Estimated by a model fitted to DFT

ML-predicted r²SCAN+rVV10 gives C2/m Ni3Sn4 (100) on Im-3m Ta (100) a work of separation of 4.06 J/m².
ML-predicted r²SCAN+rVV10 predicts that I4/mmm SrO2 (001) on P4/nmm CaHI (001) has a work of separation of 0.22 J/m².